Rough figures, taken from calculations and perturbed at random

When yttrium on the hafnium site complexed with carbon on the oxygen site (Y_Hf–C_O) in monoclinic hafnium oxide (P21/c, No. 14) is calculated with approximate HSE06, the pair binding energy (energy cost of separating the pair) for neutral defects is 3.4 eV.